Estimates from a network trained on simulations for possibly hypothetical materials.

## Nd3UO6Cl3 (space group P63/m)
ML-DFT-r2SCAN results
max. polar LO freq.: 708 1/cm

## Zn₄Cs₂Ge₃As₁₀ (space group Pnma)
ML-DFT-r2SCAN results
max. polar LO freq.: 283 1/cm